# Neural-network predictions for materials that may not exist

crystal  theory  remark  valence offset (film less substrate) [eV]
Cu₂WS₄(001) [I4̄2m] with a RbSmS₂(101̄1) [R3̄m] overlayer  ML-r2SCAN+rVV10 with HSE06 band edges  4f levels left out  0.8
Ca₂GeO₄(100) [Pnma] with a SiO₂(101̄0) [P3₂21] overlayer, coincidence cell 2  ML-r2SCAN+rVV10 with HSE06 band edges  -  -0.8
SrWO₄(001) [I4₁/a] with a BaSnO₃(100) [Pm3̄m] overlayer  ML-r2SCAN+rVV10 with HSE06 band edges  -  1.7
Pmn21 Cu3PSe4(010) on Pnma YF3(101)  ML-r2SCAN+rVV10 with HSE06 band edges  -  5.7
BaGeO₃(100) [Pm3̄m] with a SrHfO₃(010) [Pnma] overlayer  ML-r2SCAN+rVV10 with HSE06 band edges  -  -0.2
Ia-3 Tm2O3(110) on P63/mmc MoSe2(0001)  ML-r2SCAN+rVV10 with HSE06 band edges  4f levels left out  -1.0
HfO₂(101) [P4₂/nmc] with an AlN(101̄0) [P6₃mc] overlayer, coincidence cell 3  ML-r2SCAN+rVV10 with HSE06 band edges  -  1.5
CaCrO₄(101) [I4₁/amd] with a BaMg₂Sb₂(0001) [P3̄m1] overlayer, coincidence cell 3  ML-r2SCAN+rVV10 with HSE06 band edges  -  3.6
KAuO₂(010) [Pmmm] with a Ba₃In₂O₆(001) [I4/mmm] overlayer  ML-r2SCAN+rVV10 with HSE06 band edges  -  -0.1
LaOS(201) [Cmce] with an Al₅C₃N(0001) [P6₃/mmc] overlayer  ML-r2SCAN+rVV10 with HSE06 band edges  -  0.1
LaAsTe(001) [Pnma] with a RbI(110) [Fm3̄m] overlayer  ML-r2SCAN+rVV10 with HSE06 band edges  -  -2.5
B₆O(101̄1) [R3̄m] with an InN(0001)A [P6₃mc] overlayer  ML-r2SCAN+rVV10 with HSE06 band edges  -  0.0